Machine-learning estimates, not calculations

Compound, Functional, Remark, Work of separation [J/m²]
Sr (001) on an AlF3 (01−12) substrate, ML-estimated r²SCAN+rVV10, this method failed a lab check: a work of adhesion's change between two substrates, 0.8
ScAs (100) on TaN (10-10) (P-6m2), ML-estimated r²SCAN+rVV10, -, 1
SrCuAs (10-10) on MgO (100), ML-estimated r²SCAN+rVV10, -, 0.7
I41md TaAs(001) on Im-3m Cr(100), ML-estimated r²SCAN+rVV10, -, 4
TiAl3 (112) on Ru (10-10), ML-estimated r²SCAN+rVV10, -, 4.8
NdS (100) on CuInSe2 (110), ML-estimated r²SCAN+rVV10, this method failed a lab check: work of separation, 1
Hf2Si (211) on RbLuSe2 (0001), ML-estimated r²SCAN+rVV10, this method failed a lab check: work of separation, 0.3
Nb2B3 (010) on TmTl (110), ML-estimated r²SCAN+rVV10, -, 3.1